Machine-learning estimates, not calculations

compound & functional & remark & result \\
\hline
δ-Ni2Si(100)/WC-type MoP(10-10) & estimated r2SCAN+rVV10 & - & work of separation per unit area 3.44 J m⁻² \\
cubic PdCu3(111)/cubic SiC2N4(111) & estimated r2SCAN+rVV10 & this method failed a lab check: work of separation & work of separation per unit area 1.34 J m⁻² \\
hexagonal TaSi2(0001)/trigonal CaZn2P2(0001) & estimated r2SCAN+rVV10 & this method failed a lab check: work of separation & work of separation per unit area 1.67 J m⁻² \\
cubic LaCd(111)/orthorhombic Ca2SnO4(010) & estimated r2SCAN+rVV10 & this method failed a lab check: work of separation & work of separation per unit area 3.17 J m⁻² \\
W(110)/KBr(110) interface & estimated r2SCAN+rVV10 & this method failed a lab check: a work of adhesion's change between two substrates & interface separation energy 0.58 J m⁻² \\
P4/mbm V3B2(110) on P4/nmm BaHfN2(001) & estimated r2SCAN+rVV10 & this method failed a lab check: work of separation & work of separation per unit area 1.84 J m⁻² \\
cubic Nb3Sn(110)/cubic PbTe(110) & estimated r2SCAN+rVV10 & this method failed a lab check: work of separation & work of separation per unit area 2.43 J m⁻² \\
hexagonal NbN(10-11)/cubic Ca(100) & estimated r2SCAN+rVV10 & - & work of separation per unit area 2.33 J m⁻² \\
CsCl-type YbIn(100)/cementite-type Cr3C(001) & estimated r2SCAN+rVV10 & - & work of separation per unit area 3.39 J m⁻² \\
Pm-3m HoHg(111) on Fd-3m LuRh2(111) & estimated r2SCAN+rVV10 & - & work of separation per unit area 3.94 J m⁻² \\
tetragonal MoSi2(110)/C15 HfMo2(100) & estimated r2SCAN+rVV10 & - & work of separation per unit area 4.28 J m⁻² \\
orthorhombic Sr2Ta2O7(010)/orthorhombic CaH2(011) & estimated r2SCAN+rVV10 & - & work of separation per unit area 0.98 J m⁻² \\
rhombohedral InSe(0001)/cubic CuBr(110) & estimated r2SCAN+rVV10 & - & work of separation per unit area 0.19 J m⁻² \\
tetragonal BaS3(001)/cubic KCl(100) & estimated r2SCAN+rVV10 & - & work of separation per unit area 0.17 J m⁻² \\
body-centered tetragonal In(001)/CsCl-type YbIn(110) & estimated r2SCAN+rVV10 & - & work of separation per unit area 1.4 J m⁻² \\
trigonal SnSe2(0001)/cubic GaP(111)B & estimated r2SCAN+rVV10 & - & work of separation per unit area 0.47 J m⁻² \\
B2 PrMg(110)/hexagonal Mg(0001) & estimated r2SCAN+rVV10 & - & work of separation per unit area 1.5 J m⁻² \\
trigonal Ni2In3(01-11)/C15 YNi2(111) & estimated r2SCAN+rVV10 & - & work of separation per unit area 2.92 J m⁻² \\
cubic Nb3Ge(100)/cubic Fe(110) & estimated r2SCAN+rVV10 & - & work of separation per unit area 4.14 J m⁻² \\
tetragonal CoPt(101)/body-centered tetragonal In(001) & estimated r2SCAN+rVV10 & - & work of separation per unit area 2.45 J m⁻² \\
Fm-3m Pd(111) on P63/mmc NbSe2(0001) & estimated r2SCAN+rVV10 & - & work of separation per unit area 1.73 J m⁻² \\
Pm-3m HfRu(100) on P42/mnm TiO2(101) & estimated r2SCAN+rVV10 & this method failed a lab check: work of separation & work of separation per unit area 3.45 J m⁻² \\
anti-ThCr2Si2-type La2BiO2(101)/monoclinic TaAs2(10-1) & estimated r2SCAN+rVV10 & - & work of separation per unit area 1.05 J m⁻² \\
hexagonal Zr(10-10)/orthorhombic V3B4(001) & estimated r2SCAN+rVV10 & - & work of separation per unit area 4.61 J m⁻² \\